Estimates, from a fitted model

# ML-estimated atomic volume [Å³/atom]; ML-estimated coefficient of thermal expansion [10⁻⁶/K]
Rb6Bi2Pd = 42.4 34.4
HgBiCuS3 = 22.4 11.4
Sr2Y2Si4H2CO16 = 12.28 10.3
Br9Rb3Yb2 = 35.3 27.5
KSrVS4 = 26.1 22.6
BaCe2S5Sr = 26.5 13.1
As2Ba6Na2Nb2S17 = 25.9 19.7
AsCoFGd [P4/nmm] = 15.91 15.1
Ba2GaGeP = 30.5 15.0
BiB2H3N10 = 12.02 23.3
Ag2CFLu = 15.13 13.4
AlMnNaO3 = 12.35 10.8
AlRh2S = 14.24 10.9
TeAsH9C3OF4 = 11.44 29.7
BaEuSiS4 = 25.4 13.6
NaO6P2 = 12.84 20.3
GaNdP = 21.8 12.8
MnC2H6N2O4 = 10.12 18.9
Ba2Eu3Mn2Ni2O12 = 12.60 10.4
Ba4Ca3Nd4PtO15 = 15.95 11.3
FeH3O3 = 8.04 15.7
BaCl2H12Li5O11P2 = 11.13 25.1
Al2BiBr8 = 33.8 26.6
SrCl2O6 [P-1] = 15.35 35.9